Surrogate-model predictions

formula; theory; remark; ideal work of separation [J m-2]
NiAl(110) on top of ZnGa₂O₄(001); ML-estimated r²SCAN+rVV10; this method failed a lab check: a work of adhesion's change between two substrates; 1.23
Sb(0001) on top of WSi₂(101); ML-estimated r²SCAN+rVV10; this method has passed no lab check, and failed one on pairs that react; 1.19
monoclinic TaAs₂(10-1)/cubic LaMg₂(100) interface; ML-estimated r²SCAN+rVV10; -; 2.34
bcc Mo(111)/tetragonal NbP(103) interface; ML-estimated r²SCAN+rVV10; -; 3.59
CuAu(101) on top of corundum-type Ga₂O₃(11−20); ML-estimated r²SCAN+rVV10; this method failed a lab check: a work of adhesion's change between two substrates; 1.34
orthorhombic TiSi(001)/monoclinic SrGeO₃(10-1) interface; ML-estimated r²SCAN+rVV10; this method failed a lab check: work of separation; 1.3
P4/mmm NbRu(111) on P63mc AlN(11-20); ML-estimated r²SCAN+rVV10; this method failed a lab check: work of separation; 3.21
trigonal SrZn₂P₂(10-11)/tetragonal SnO₂(100) interface; ML-estimated r²SCAN+rVV10; -; 0.95
cubic NiAl(110)/rhombohedral Zr₃O(0001) interface; ML-estimated r²SCAN+rVV10; -; 3.81
hexagonal Mo₂GaC(0001)/orthorhombic PtSi(011) interface; ML-estimated r²SCAN+rVV10; -; 3.94
Fe(110) on ReB2(10−10) (rhenium diboride structure); ML-estimated r²SCAN+rVV10; this method has passed no lab check, and failed one on pairs that react; 5.05
hexagonal C(0001)/cubic Ir(111) interface; ML-estimated r²SCAN+rVV10; -; 0.61
TiO₂(110) (P4₂/mnm)/cubic RbHgF₃(110) interface; ML-estimated r²SCAN+rVV10; -; 1.29
TiSi₂(021) (Cmcm)/fluorite-type PtIn₂(111) interface; ML-estimated r²SCAN+rVV10; -; 1.82
bcc Nb(111)/rhombohedral RbYS₂(0001) interface; ML-estimated r²SCAN+rVV10; this method failed a lab check: work of separation; 0.27
cubic Sc₃InN(110)/hexagonal NiAs(10-10) interface; ML-estimated r²SCAN+rVV10; -; 2.82
Pmmn TaNi3(100) on Fm-3m Cu(110); ML-estimated r²SCAN+rVV10; -; 3.58
hexagonal TaB₂(10-12)/CsCl-type YbIn(111) interface; ML-estimated r²SCAN+rVV10; -; 2.78
tetragonal Pt₃Ge(101)/cubic SrTl(110) interface; ML-estimated r²SCAN+rVV10; -; 2.51
TiAl(101) on top of ZnO(11−20); ML-estimated r²SCAN+rVV10; this method failed a lab check: a work of adhesion's change between two substrates; 2.64
W(110) on top of Y-terminated YB₂(11−21); ML-estimated r²SCAN+rVV10; this method has passed no lab check, and failed one on pairs that react; 2.39
P21/c SrBiO3(010) on P63/mmc MoTe2(0001); ML-estimated r²SCAN+rVV10; -; 0.45
cubic YMg(110)/tetragonal TiH₂(112) interface; ML-estimated r²SCAN+rVV10; -; 2.11
Pb(111) on top of TiSi(210); ML-estimated r²SCAN+rVV10; this method has passed no lab check, and failed one on pairs that react; 1.17
orthorhombic Sr₂SnS₄(010)/pyrochlore Ca₂Nb₂O₇(110) interface; ML-estimated r²SCAN+rVV10; -; 0.88
Fm-3m PaN(100) on Fm-3m TaC(100); ML-estimated r²SCAN+rVV10; -; 2.11
cubic Mo₃Ga(100)/cubic ZrC(100) interface; ML-estimated r²SCAN+rVV10; -; 3.79
tetragonal Zr₂Si(101)/α-Ga(111) interface; ML-estimated r²SCAN+rVV10; -; 3.14
tetragonal Sn(110)/cubic SrS(100) interface; ML-estimated r²SCAN+rVV10; this method failed a lab check: work of separation; 0.42
rhombohedral CrBr₃(0001)/cubic Mg₂Sn(111) interface; ML-estimated r²SCAN+rVV10; -; 0.33
hexagonal YGa₂(0001)/fcc Co(111) interface; ML-estimated r²SCAN+rVV10; -; 3.18
hcp Er(10-10)/tetragonal CoPt(101) interface; ML-estimated r²SCAN+rVV10; -; 4.04